Estimated by a model fitted to DFT

[estimated r2SCAN+rVV10] cubic Laves phase HfMo2(110) grown on cubic LaRu2(100): ideal work of separation (W_sep) = 4.27 J m⁻²
[estimated r2SCAN+rVV10] hexagonal TiSe(10-10) grown on cubic ScSb(100): ideal work of separation (W_sep) = 0.46 J m⁻²
[estimated r2SCAN+rVV10] orthorhombic NbB(010) grown on cubic TiC(100): ideal work of separation (W_sep) = 3.76 J m⁻²
[estimated r2SCAN+rVV10] cubic YIr2(100) grown on antifluorite Ir2P(100): ideal work of separation (W_sep) = 4.7 J m⁻²
[estimated r2SCAN+rVV10] α2-Ti3Al(20-21) grown on tetragonal FePt(001): ideal work of separation (W_sep) = 5.74 J m⁻²
[estimated r2SCAN+rVV10] hexagonal Zr5Ge3(10-10) grown on hexagonal Sc5Si3(10-10): ideal work of separation (W_sep) = 4.18 J m⁻²
[estimated r2SCAN+rVV10] fcc Au(100) grown on hexagonal Pt2B(10-10): ideal work of separation (W_sep) = 2.64 J m⁻²
[estimated r2SCAN+rVV10] Ga(010)/paratellurite-structured TeO2(101) interface (remark: this method failed a lab check: a work of adhesion's change between two substrates): separation work = 0.63 J m⁻²
[estimated r2SCAN+rVV10] P42/mnm MoO2(101) on P3121 GaPO4(10-10) (remark: this method failed a lab check: work of separation): ideal work of separation (W_sep) = 1.27 J m⁻²
[estimated r2SCAN+rVV10] orthorhombic AgCuS(010) grown on cubic ZnAl2O4(110): ideal work of separation (W_sep) = 0.77 J m⁻²
[estimated r2SCAN+rVV10] cubic CoSi(110) grown on cubic NiMnSb(111): ideal work of separation (W_sep) = 3.31 J m⁻²
[estimated r2SCAN+rVV10] Pm-3m ScPt3(111) on F-43m GaAs(110) (remark: this method failed a lab check: work of separation): ideal work of separation (W_sep) = 2.13 J m⁻²
[estimated r2SCAN+rVV10] cubic TiW(100) [bcc (100)] grown on rhombohedral GeTe(11-20) (remark: this method failed a lab check: work of separation): ideal work of separation (W_sep) = 2.97 J m⁻²
[estimated r2SCAN+rVV10] orthorhombic V2C(110) grown on face-centered cubic Ag(110): ideal work of separation (W_sep) = 3.48 J m⁻²
[estimated r2SCAN+rVV10] tetragonal PdHg(101) grown on rhombohedral Ga2O3(10-11) (remark: this method failed a lab check: work of separation): ideal work of separation (W_sep) = 1.12 J m⁻²
[estimated r2SCAN+rVV10] tetragonal AlInP2(001) [zincblende (100)] grown on tetragonal InGaAs2(100) [zincblende (110)]: ideal work of separation (W_sep) = 0.74 J m⁻²